ML-r2SCAN+rVV10 gives Cd(0001) on B-ended MoB2(0001) (rhombohedral MoB2 structure) (remark: this method failed a lab check) a W_sep of 1.55 J m⁻².
ML-r2SCAN+rVV10 predicts that a stack of two TlBr3 monolayers (remark: this method failed a lab check) has a work of separation W_sep of 0.208 J m⁻².
ML-r2SCAN predicts that Sc4Ni2Cu in R-3m has a shear modulus G of 32.9 GPa.
ML-HSE06 + SOC gives the Ga0.875In0.125As/InP heterojunction, strained to InAs (110) (remark: this method failed a lab check) an Ev(In0.125Ga0.875As) - Ev(InP) of 0.53 eV.
ML-RPBE gives the (0001) facet of AlGa5Ni6B3 in P-6m2, No. 187 a RPBE ΔE_ads(*O) of -0.52 eV.
ML-r2SCAN, quasi-harmonic to first order predicts that ordered Al0.8Ga1.2O3 in R3, No. 146 has a mean linear thermal expansion coefficient at 300 K from r2SCAN of 5.7 10⁻⁶/K.
ML-r2SCAN+rVV10 predicts that KBCl3 in Pnnm, No. 58 has a me* of 1.06 m_0.
ML-r2SCAN+rVV10 with HSE06 band edges predicts that K replacing Cd in HgCd2Se2S in Cmc21, No. 36 (remark: further charges may be stable) has a (-/0) CTL above the VBM of 0.20 eV.
ML-r2SCAN predicts that GaSi3N5 in C2/m has a me* of 0.61 m_0.
ML-HSE06 gives Al7RhO12 in P-1, No. 2 an enthalpy of formation of -2.86 eV per atom.
ML-r2SCAN+rVV10 with HSE06 band edges predicts that NbN (100) [Fm-3m] on an AlAs (111)A [F-43m] substrate (remark: this method failed a lab check) has an electron barrier height of 0.96 eV.
ML-r2SCAN predicts that DyMg8GaRh in P-62m has a shear modulus G of 26.7 GPa.